Properties predicted by machine learning for real and hypothetical materials

Ba7Zr(BO3)6 (space group R-3), niobium on the zirconium site (Nb_{Zr}) by ML-r2SCAN with HSE06 band edges (remark: further charges may be stable) -> (-/0) charge transition level above the VBM 4.1 eV
Nb3Te/Si(001), with O segregated at the interface by ML-r²SCAN -> interface energy -0.3 J/m^2
Sr2GaNbO6 (space group I4/m) by ML-r2SCAN+U and HSE06 -> ε_inf 4.2
P-4m2 HgCdTe2(001) [zincblende (100)] with a Cmcm ZrGe2(021) overlayer by ML-r2SCAN+rVV10 (remark: this method failed a lab check) -> work of separation (WoS) 0.6 J/m^2
interface of NaTaO3 with KNbO3 (substrate: SrTiO3(001)) by an ML model of a dielectric-dependent hybrid + SOC (remark: this method failed a lab check) -> valence band offset ΔEv (positive if lower in KNbO3) -0.3 eV
INi2Si3 (space group P6/mmm), (11-20) surface by ML-PBEsol -> surface formation energy 0.6 J/m^2
Ca3Al3NbPt2O14 (space group P321), calcium interstitial migration, ion charge: 2, path: the easiest by ML-r2SCAN on a learned potential's paths -> activation barrier for hopping 0.4 eV
a-Al-Si-Hf-O-N (cation ratio Al:Si:Hf = 65:23:12, N/(N+O) = 0.35) by ML-r2SCAN+rVV10 (remark: a learned potential made the glass) -> formation energy -2.5 eV/atom
Cs3K2Y6NpReO18 (space group C2/m) by ML-r²SCAN -> effective mass (holes) 25 m₀
HfC/4H-SiC(000-1) by ML-r²SCAN -> interface energy 1.7 J/m^2
Ca3La3Mo4Pd6 (space group P2/m), neutral palladium vacancy defect (Vac_{Pd}), palladium chemical potential at its upper limit by ML-r²SCAN -> formation energy E_f 1.8 eV
MgTiRh2 (space group P4/mmm), (111) surface by ML-r²SCAN -> work function Φ 4.3 eV
Ta3NbRu (space group C2/m) by ML-r²SCAN -> ωp 4.9 eV
Al3Mg2Sb3O14 (space group P-1) by ML-r²SCAN -> effective mass (holes) 4 m₀
Ag4HgGe2S7 (space group Cc), phosphorus on the sulfur site (P_{S}) by ML-r2SCAN with HSE06 band edges (remark: further charges may be stable) -> (-/0) charge transition level above the VBM 0.6 eV
Li2BaZrSe4 (space group I-42m) by ML-r2SCAN+rVV10 -> effective mass (holes) 0.9 m₀
Cu2ZnSiSe2S2 (space group C2), magnesium on the copper site (Mg_{Cu}) by ML-r2SCAN with HSE06 band edges (remark: further charges may be stable) -> (0/+) charge transition level above the VBM 2.1 eV
Sr5Hf2N6 (space group C2/c), (11-1) surface by ML-r²SCAN -> ionization potential 2.3 eV
Fe–W–B metallic glass (84 at.% Fe, 10 at.% W and 6 at.% B) by ML-r²SCAN (remark: a learned potential made the glass) -> dens. 9.2 g/cm3
HgBe7Te8 (space group C2), Hg vacancy, in the growth that favours it most by ML-r2SCAN with HSE06 band edges (remark: further charges may be stable) -> formation energy (EF = Eg/2) 0.2 eV
LaPd5/InGaP2(001) by ML-r2SCAN with HSE06 band edges (remark: this method failed a lab check) -> n-type Schottky barrier height 0.9 eV
K2PtAg3 (space group R-3m), (10-17)-oriented surface by ML-r²SCAN -> work function Φ 2.7 eV
F-43m BP(111)B with a Fd-3m Si(111) overlayer by ML-r2SCAN+rVV10 with HSE06 band edges -> valence band offset ΔEv (positive if lower in BP) 0.2 eV
Ba2In3Si2Pt3 (space group P4mm) by ML-PBEsol -> electron-phonon resistivity at 300 K 30 μΩ-cm